Crystal  Symmetry  System  Method  Result
(10-13)-oriented Ga2Pt3 surface  P6_3/mmc  -  an ML model of the study of adsorption in HSE06+D4 (starting from r²SCAN's structures)  adsorption energy of S by HSE06+D4 -1.14 eV
(100)-oriented Au2Ca5Zn surface  I4/mcm  -  ML-r²SCAN  adsorption energy of H by r2SCAN -0.68 eV
(001)-oriented AuBi2La2Pb2Zn surface  P4/nmm  -  ML-r²SCAN  adsorption energy of O by r2SCAN -0.14 eV
(011)-oriented C2OZr6 surface  Pnnm  -  ML-RPBE  adsorption energy of H by RPBE -1.01 eV
(001)-oriented Ba2PbPd surface  P2_1/m  -  ML-RPBE  adsorption energy of CO by RPBE -0.89 eV
(100)-oriented CHf surface  Fm-3m  -  an ML model of the study of adsorption in HSE06+D4 (starting from r²SCAN's structures)  adsorption energy of C by HSE06+D4 2.68 eV
(001)-oriented BiSiTi3 surface  P2_1/m  -  ML-RPBE  adsorption energy of CO by RPBE -2.19 eV
(114)-oriented As4BeGe2Mg surface  I-4  -  ML-r²SCAN  adsorption energy of N by r2SCAN 0.27 eV
(210)-oriented IrSi surface  Pnma  -  ML-r²SCAN  adsorption energy of H by r2SCAN -0.57 eV
(100)-oriented La2Ni2PrRh4Zn6 surface  P4/mbm  -  ML-RPBE  adsorption energy of H by RPBE -0.50 eV
LuInN2  R-3m  (12-35) surface  ML-r²SCAN  adsorption energy of Cl by r2SCAN -1.20 eV
Sc3Ni2Sn4  C2/m  (001) surface  ML-r²SCAN  adsorption energy of H2O by r2SCAN -0.74 eV
(001)-oriented Ag2Au2RuTe surface  I-42m  -  ML-RPBE  adsorption energy of C by RPBE 4.32 eV
(100)-oriented CaFe3Ge2La surface  Pmma  -  ML-r²SCAN  adsorption energy of CO by r2SCAN -2.28 eV
NdFeIn  P-62m  (11-21) surface  ML-RPBE  adsorption energy of N by RPBE -1.24 eV
(121)-oriented LaPt4Sr surface  Pmm2  -  an ML model of the study of adsorption in HSE06 (starting from r²SCAN's structures)  adsorption energy of HCOO by HSE06 -2.82 eV
LaNi2PN  Cmcm  (170) surface  ML-r²SCAN  adsorption energy of Cl by r2SCAN -2.09 eV
(11-21)-oriented Ag3Pd2Y3 surface  P-62m  -  an ML model of the study of adsorption in HSE06+D4 (starting from r²SCAN's structures)  adsorption energy of NH3 by HSE06+D4 -1.11 eV
(011)-oriented Ag5Au4Ca6InSr14 surface  Pmmm  -  ML-RPBE  adsorption energy of H by RPBE -0.52 eV
(01-18)-oriented CN3Zr4 surface  R-3m  -  an ML model of the study of adsorption in HSE06 (starting from r²SCAN's structures)  adsorption energy of CO by HSE06 -0.92 eV
(001)-oriented Bi2La4O9 surface  Pbam  -  an ML model of the study of adsorption in HSE06+D4 (starting from r²SCAN+rVV10's structures)  adsorption energy of H by HSE06+D4 0.44 eV
(100)-oriented Cu2SbScTe4 surface  P2/m  -  an ML model of the study of adsorption in HSE06+D4 (starting from r²SCAN's structures)  adsorption energy of H by HSE06+D4 0.62 eV
BaSr2Al4  P-6  (10-10) surface  ML-RPBE  adsorption energy of N by RPBE -1.08 eV
NbAg2  Cmme  (110) surface  ML-r²SCAN  adsorption energy of N by r2SCAN -1.39 eV